Rough figures, taken from calculations and perturbed at random

HfZrO4 (Pc), (Sc_{Hf}–Mg_{Hf}) defect complex, compositionally ordered alloy; approximate DFT-HSE06 (remark: the host may rearrange around Mg_Hf–Sc_Hf(+2); the host may rearrange around Mg_Hf–Sc_Hf(+1)); ε(+2/+1) − E_v: 0.79 eV
diamond cubic Si, (In_{Si}–Al_{Si}) defect complex; approximate DFT-HSE06; binding energy of the complex (> 0 is attractive) for (Al_{Si}-In_{Si})^{-1} formed from Al_{Si}^{-1} + In_{Si}^{0}: 0.13 eV
monoclinic ZrO2 (P2_1/c), (Nb_{Zr}–Ca_{Zr}) defect complex; approximate DFT-HSE06; E_c − ε(-2/-3): 0.8 eV
monoclinic HfO2 (P21/c), Al on Hf's site next to interstitial Cu; approximate DFT-HSE06; binding energy of the complex (> 0 is attractive) for (Al_{Hf}-Cu_{i})^{+3} formed from Al_{Hf}^{0} + Cu_{i}^{+3}: 1.47 eV
corundum (Al2O3), (H_{i}–Zr_{Al}) defect complex; approximate DFT-HSE06; ε(+2/0) − E_v: 3.72 eV
cubic Sc2O3 (Ia-3), (Zr_{Sc}–Si_{Sc}) defect complex; approximate DFT-HSE06; acceptor ionization energy (0/-1): 5.19 eV
zinc-blende InP (F-43m), diffusion of interstitial F, q = -1; approximate DFT-r2SCAN; E_mig for 3D diffusion: 1.07 eV
wurtzite GaN, (P_{N}–F_{N}) defect complex; approximate DFT-HSE06; binding energy of the complex (> 0 is attractive) for (F_{N}-P_{N})^{0} formed from F_{N}^{0} + P_{N}^{0}: 1.14 eV